ML estimates for real and hypothetical materials

ML-r2SCAN meta-GGA gives Cu2CdSnS4 (I-42m) an average linear thermal expansivity at T = 300 K of 9 10⁻⁶/K.